These calculated values have been blurred a little, so none is exact

Formula & Symmetry & Case & Functional & Remark & Result \\
\hline
sapphire (alumina) & - & C-on-Al substitution neighboring a Cl-on-O substitution & approximate HSE06 & C_Al–Cl_O(-3) has rearranged away from the named sites; C_Al–Cl_O(-4) can rearrange into a lower defect; C_Al–Cl_O(-4) has rearranged away from the named sites; C_Al–Cl_O(-4) may not be converged; C_Al–Cl_O can rearrange into a lower defect & E$_{c}$ − ε(3−/4−) 1.8 eV \\
monoclinic hafnium oxide & P2$_{1}$/c & Sc-on-Hf substitution neighboring Li at an interstitial site & approximate HSE06 & some electrons of Sc_Hf–Li_i(-1) may be the host's own & ε(0/1−) − E$_{v}$ 6.56 eV \\
β-gallium oxide & - & Ge-on-Ga substitution neighboring a Zn-on-Ga substitution & approximate HSE06 & - & association energy for Ge$_\text{Ga}^{1+}$ + Zn$_\text{Ga}^{0}$ -> (Ge$_\text{Ga}$–Zn$_\text{Ga}$)$^{1+}$ (isolated defects minus complex) 0.53 eV \\
wurtzite aluminum nitride & P6$_{3}$mc & Ge-on-Al substitution neighboring a N vacancy defect & approximate HSE06 & Ge_Al–v_N(-4) may not be converged; a lower state of Ge_Al–v_N(-3) may be missing & ε(3−/4−) − E$_{v}$ 5.43 eV \\
alpha-quartz SiO2 & P3221 & Ge on Si's site next to interstitial Cu & approximate HSE06 & - & association energy for Fermi level in the middle of the gap (isolated defects minus complex) 0.4 eV \\
ordered Hf$_{0.5}$Zr$_{0.5}$O$_{2}$ & Pc & N-on-O substitution neighboring an Y-on-Hf substitution, chemically ordered alloy & approximate HSE06 & the host may rearrange around N_O–Y_Hf(+6); N_O–Y_Hf(+6) may not be converged; the host may rearrange around N_O–Y_Hf(+4); N_O–Y_Hf(+4) may not be converged & ε(6+/4+) − E$_{v}$ 0.97 eV \\
4H-silicon carbide & - & P-on-C substitution neighboring antisite Si on the C sublattice & approximate HSE06 & - & ε(2+/1+) − E$_{v}$ -0.12 eV \\